Output of a DFT surrogate for materials that may not exist (not simulated directly).

Q: What does ML-r2SCAN+rVV10 give for amorphous hafnium lanthanum aluminum oxide (La/(Hf+La+Al) = 0.25, Al/(Hf+La+Al) = 0.24) (remark: a learned potential made the glass)?
A: The formation energy is -3.65 eV per atom.

Task: estimate the ML-r2SCAN+rVV10 result for amorphous Ba35La34Hf27Al4 oxynitride with 28% N (remark: a learned potential made the glass).
Answer: formation energy -2.85 eV per atom

Task: estimate the ML-r2SCAN+rVV10 result for amorphous boron germanium lanthanum oxide (B0.87Ge0.07La0.06O1.535) (remark: a learned potential made the glass).
Answer: formation energy -2.56 eV per atom

Task: estimate the ML-r2SCAN+rVV10 result for amorphous Sb30As9S37Se24 (remark: a learned potential made the glass).
Answer: formation energy -0.15 eV per atom

Q: What does ML-r2SCAN+rVV10 give for amorphous Al85Ti15 oxide (remark: a learned potential made the glass)?
A: The formation energy is -3.25 eV per atom.

Q: What does ML-r2SCAN+rVV10 give for amorphous lanthanum phosphorus oxide (P/(La+P) = 0.49) (remark: a learned potential made the glass)?
A: The formation energy is -3.20 eV per atom.

Q: What does ML-r2SCAN+rVV10 give for a-SiZrON (36.7 at.% Si, 2.3 at.% Zr, 26.8 at.% O and 34.1 at.% N) (remark: a learned potential made the glass)?
A: The formation energy is -1.83 eV per atom.

Q: What does ML-r2SCAN+rVV10 give for amorphous W46Pb42Te12 oxide (remark: a learned potential made the glass)?
A: The formation energy is -1.96 eV per atom.

Task: estimate the ML-r2SCAN+rVV10 result for a-SiCN (atomic ratio Si:C:N = 26:16:58, mass density 3.355 g cm⁻³) (remark: a learned potential made the glass).
Answer: formation energy -0.66 eV per atom

Q: What does ML-r2SCAN+rVV10 give for amorphous calcium potassium boron silicon oxide (K/(Ca+K+B+Si) = 0.27, B/(Ca+K+B+Si) = 0.22, Si/(Ca+K+B+Si) = 0.2) (remark: a learned potential made the glass)?
A: The formation energy is -2.86 eV per atom.

Task: estimate the ML-r2SCAN+rVV10 result for a-TaB (atomic ratio Ta:B = 10:90, mass density 3.235 g cm⁻³) (remark: a learned potential made the glass).
Answer: formation energy 0.25 eV per atom

Task: estimate the ML-r²SCAN result for amorphous Fe-B-P-Si alloy (18 at.% B, 8 at.% P and 8 at.% Si, balance Fe) (remark: a learned potential made the glass).
Answer: formation energy -0.08 eV per atom

Q: What does ML-r2SCAN+rVV10 give for amorphous aluminum hafnium yttrium oxide (Hf/(Al+Hf+Y) = 0.18, Y/(Al+Hf+Y) = 0.15) (remark: a learned potential made the glass)?
A: The formation energy is -3.43 eV per atom.

Task: estimate the ML-r2SCAN+rVV10 result for a-Te-Si-Se (37 at.% Si and 3 at.% Se, balance Te) (remark: a learned potential made the glass).
Answer: formation energy 0.01 eV per atom

Q: What does ML-r2SCAN+rVV10 give for amorphous silicon phosphorus zirconium oxide (P/(Si+P+Zr) = 0.15, Zr/(Si+P+Zr) = 0.15) (remark: a learned potential made the glass)?
A: The formation energy is -2.96 eV per atom.

Q: What does ML-r2SCAN+rVV10 give for amorphous Cr91Si9 oxide (remark: a learned potential made the glass)?
A: The formation energy is -2.08 eV per atom.

Q: What does ML-r2SCAN+rVV10 give for amorphous hafnium titanium zirconium oxide (Hf0.36Ti0.32Zr0.32O2) (remark: a learned potential made the glass)?
A: The formation energy is -3.58 eV per atom.

Q: What does ML-r2SCAN+rVV10 give for a-SiMgON (25.5 at.% Si, 19.3 at.% Mg, 24.8 at.% O and 30.4 at.% N) (remark: a learned potential made the glass)?
A: The formation energy is -1.94 eV per atom.

Task: estimate the ML-r2SCAN+rVV10 result for amorphous hafnium tin oxide (Hf0.68Sn0.32O2) (remark: a learned potential made the glass).
Answer: formation energy -3.07 eV per atom

Task: estimate the ML-r²SCAN result for amorphous Ni-Ta-Al alloy (31 at.% Ta and 5 at.% Al, balance Ni) (remark: a learned potential made the glass).
Answer: formation energy -0.17 eV per atom

Task: estimate the ML-r2SCAN+rVV10 result for a-Te-Si-Ge (25 at.% Si and 18 at.% Ge, balance Te) (remark: a learned potential made the glass).
Answer: formation energy 0.05 eV per atom

Task: estimate the ML-r2SCAN+rVV10 result for amorphous Hf65Mg27Sr8 oxynitride with 64% N (remark: a learned potential made the glass).
Answer: formation energy -2.24 eV per atom

Task: estimate the ML-r2SCAN+rVV10 result for a-SiBC (atomic ratio Si:B:C = 64:31:5, mass density 2.488 g cm⁻³) (remark: a learned potential made the glass).
Answer: formation energy 0.32 eV per atom

Task: estimate the ML-r2SCAN+rVV10 result for amorphous Si53B39O8 at 2.229 g/cm³ (remark: a learned potential made the glass).
Answer: formation energy 0.00 eV per atom